Approximate values from a learned model for possibly hypothetical materials

amorphous Nb49La24Zr16Y11 oxide; ML-r2SCAN+rVV10 (remark: a learned potential made the glass); formation energy relative to the pure elements: -3.34 eV atom⁻¹
crystalline MoTiN2–a-HfO2 interface, with 2 O/nm² at the interface; ML-DFT-r2SCAN (remark: a learned potential made the glass; this method failed a lab check); WF_eff: 4.58 eV
SrBr4N2F2 [C2/m]; ML-DFT-HSE06; estimated band gap: 2.72 eV
film of Rh (111) on anti-rutile-structured Ti2N (101); ML-r2SCAN+rVV10 (remark: this method failed a lab check); separation work: 4.29 J m-2
MgAg on β-Ga2O3(001); ML-r2SCAN with HSE06 band edges (remark: this method failed a lab check); Schottky barrier height for electrons: 0.01 eV
K4NaNb5O15 [Pm], Na_i; an ML model of the study of a defect (r2SCAN, against HSE06's band edges, with one trapped carrier's self-interaction removed) (remark: further charges may be stable); defect formation energy (DFE) with E_F at the center of the band gap, under defect-favoring growth conditions: 0.09 eV
Li8SnO6 [P6_3cm]; ML-HSE06, on the structure from r2SCAN+U; ε_∞: 2.82
film of Fe (110) on FeB-structured TiSi (110); ML-r2SCAN+rVV10 (remark: this method failed a lab check); separation work: 3.62 J m-2
BL AgC2S2O6F6; ML-r2SCAN+rVV10 (remark: this method failed a lab check); work of adhesion (W_ad): 0.157 J m-2
Ag2Sn4Sb3As3 [Pn-3]; ML-r2SCAN+rVV10; shear modulus: 20.6 GPa
amorphous Si21As21Sb22Se36 (at.%); ML-r2SCAN+D3 (remark: a learned potential made the glass); estimated band gap (tail states excluded): 1.50 eV
amorphous Hf66Te19Ni9Si6 oxide; ML-r2SCAN with HSE06's shift (remark: a learned potential made the glass; this method failed a lab check); estimated Tauc gap: 4.26 eV
In3AlO [Pm-3m], Al/In site exchange, charge: 0; ML-DFT-r2SCAN; formation energy of a close antisite pair: 0.58 eV
film of Cu (001) on cubic perovskite-structured KTaO3 (110); ML-r2SCAN+rVV10 with HSE06 band edges; Schottky barrier height for electrons: -0.38 eV
monolayer BiOI on Ti(11-20); ML-r2SCAN+rVV10 with HSE06 band edges (remark: this method failed a lab check); Schottky barrier height for electrons: -0.70 eV
BL TaTe4Br; ML-r2SCAN+rVV10 (remark: this method failed a lab check); work of adhesion (W_ad): 0.300 J m-2